Estimates, from a fitted model

Columns: ML-estimated transverse sound velocity [km/s]; ML-estimated volume per atom [Å³/atom]
Zn₀.₉₅Cd₀.₀₅Se = 2.28 23.0
LiErSi = 3.23 19.34
S₂InC₁₀BrO₁₀ = 1.73 17.49